Surrogate-model predictions for materials that may not exist (not calculations):

With ML-r²SCAN, we obtain for ScMgSb (space group I4/mmm) a v_l of 4.99 km s⁻¹.

With ML-GGA-PBEsol, we obtain for LuZr2Nb4VC7 (space group P2/m, no. 10) a tensile modulus of 397 GPa.

With ML-r²SCAN, we obtain for Ca2Pd2In (space group C2/c, no. 15) a phonon free energy at 1000 K of -463 meV/atom.

With ML-r2SCAN shifted to the HSE06 gap, we obtain for Ca2RhTaO6 (space group P21/c) a RI at 589 nm (along c) of 2.34.

Calculations on Ti5NbC5 (space group C2/m, no. 12) with ML-r²SCAN yield an energy of the lowest plasmon mode of 18.4 eV.

Calculations on YTaN2 (space group R3m, no. 160) with ML-r²SCAN yield a L* of 75.7.

Calculations on BaTaSbO6 (space group P-31c, no. 163) with ML-r²SCAN yield a hole effective mass along c of 3.6 m₀.

Calculations on CaAlON (space group Pca21, no. 29) (300 K) with ML-r²SCAN yield an anharmonic phonon line width in % of frequency (heat-capacity-weighted average) of 1.26.